Rough figures, taken from calculations and perturbed at random

compound & case & method & (+1/0) level relative to the valence band maximum [eV] \\
\hline
monoclinic hafnium oxide & complex formed by a fluorine-on-oxygen substitution and an oxygen-site vacancy & approximate HSE & 5.07 \\